Within ML-DFT-r2SCAN, CsSr₄O₃N₂H₄I in P1̄, triclinic is found to have an ionic dielectric constant of 6.7.
the lithium silver oxide Li₃AgO₂ in Ibam, orthorhombic was studied in ML-DFT-r2SCAN, where its ionic dielectric constant equals 4.30.
Y₂ScZrO₅N in P1̄, triclinic was studied in ML-DFT-r2SCAN, where its ionic dielectric constant equals 16.3.
the beryllium indium oxide BeIn₂O₄ in Imma, orthorhombic was studied in ML-DFT-r2SCAN, where its ionic dielectric constant equals 6.9.
the barium magnesium palladium oxide Ba₃MgPdO₆ in R3̄c, rhombohedral was studied in ML-DFT-r2SCAN, where its ionic dielectric constant equals 9.0.
CaSbAsO₆ in P2₁, monoclinic was studied in ML-DFT-r2SCAN, where its ionic dielectric constant equals 6.6.
Te₂S in P2₁, monoclinic was studied in ML-r2SCAN and r2SCAN+rVV10, where its ionic dielectric constant equals 9.4.
CaMgSb₂PdF₁₈ in P2₁, monoclinic was studied in ML-r2SCAN and r2SCAN+rVV10, where its ionic dielectric constant equals 2.56.
Y2W2O7 in I41/a was studied in ML-PBEsol+U, where its ionic dielectric constant equals 19.7.
the zinc manganese selenide ZnMn₃Se₄ in P4̄m2, tetragonal was studied in ML-r2SCAN+rVV10 and PBEsol+U, where its ionic dielectric constant equals 2.56.
Within ML-r2SCAN and HSE06, Be₂Tl₉H₆Os₃O₂₀ in P2₁, monoclinic is found to have an ionic dielectric constant of 17.4.
the magnesium bismuth selenide MgBi₂Se₄ in R3̄m, rhombohedral was studied in ML-r2SCAN and r2SCAN+rVV10, where its ionic dielectric constant equals 29.6.
Within ML-r2SCAN+U and PBEsol+U, tribarium tungstate in C2, monoclinic is found to have an ionic dielectric constant of 16.1.
Within ML-DFT-r2SCAN, germanium carbide in R3m, rhombohedral is found to have an ionic dielectric constant of 1.31.
the neodymium chromium selenide NdCrSe₃ in Pnma, orthorhombic was studied in ML-r2SCAN and PBEsol+U, where its ionic dielectric constant equals 8.9.
Within ML-DFT-r2SCAN, the calcium bismuth oxide Ca₃Bi₂O₆ in Pmc2₁, orthorhombic is found to have an ionic dielectric constant of 13.5.
BaHf₂Ta₂Sn₂O₁₄ in P6̄2m, hexagonal was studied in ML-DFT-r2SCAN, where its ionic dielectric constant equals 18.6.
Within ML-DFT-r2SCAN, the magnesium chromium oxide Mg₃CrO₆ in R3, rhombohedral is found to have an ionic dielectric constant of 12.8.
Within ML-DFT-r2SCAN, the barium platinum iron oxide Ba₃PtFe₁₀O₂₀ in C2/m, monoclinic is found to have an ionic dielectric constant of 11.4.
the barium holmium magnesium oxide BaHo₂MgO₅ in I4/mcm, tetragonal was studied in ML-DFT-r2SCAN, where its ionic dielectric constant equals 17.5.
the silver nickel fluoride Ag₂Ni₃F₈ in C2/m, monoclinic was studied in ML-DFT-r2SCAN, where its ionic dielectric constant equals 2.93.
the strontium silver phosphide SrAgP in P6₃/mmc, hexagonal was studied in ML-r2SCAN and r2SCAN+rVV10, where its ionic dielectric constant equals 10.3.
Within ML-r2SCAN and r2SCAN+rVV10, the lithium zinc bromide LiZn₂Br₅ in P2₁/m, monoclinic is found to have an ionic dielectric constant of 2.75.
Within ML-r2SCAN and r2SCAN+rVV10, the thallium erbium selenide TlErSe₂ in R3̄m, rhombohedral is found to have an ionic dielectric constant of 13.6.
Within ML-DFT-r2SCAN, CuGa(NO4)2 in Pcca is found to have an ionic dielectric constant of 4.14.
Within ML-r2SCAN+U and HSE06, the tin tungsten oxide SnW₂O₆ in Pmn2₁, orthorhombic is found to have an ionic dielectric constant of 28.9.
Within ML-DFT-r2SCAN, phosphorus in Pm3̄n, cubic is found to have an ionic dielectric constant of 0.229.
Within ML-DFT-r2SCAN, Sc₃BO₆ in Cmc2₁, orthorhombic is found to have an ionic dielectric constant of 11.8.
barium nitridoborate in Pm3̄m, cubic was studied in ML-DFT-r2SCAN, where its ionic dielectric constant equals 18.1.
Within ML-DFT-r2SCAN, KClF4 in I4/mcm is found to have an ionic dielectric constant of 3.54.
Within ML-DFT-r2SCAN, potassium calcium carbonate fluoride in P6̄2m, hexagonal is found to have an ionic dielectric constant of 5.3.
Within ML-r2SCAN and r2SCAN+rVV10, the barium strontium magnesium selenide BaSr₃Mg₃Se₈ in Pm, monoclinic is found to have an ionic dielectric constant of 7.8.